Approximate values from a learned model (not calculations)

Calculations on In0.5625Ga0.4375As/MgSe on In0.375Al0.625As(001) with ML-HSE06 with spin–orbit coupling (remark: this method failed a lab check) yield an electron barrier from In₀.₅₆₂₅Ga₀.₄₃₇₅As into MgSe of 1.0 eV.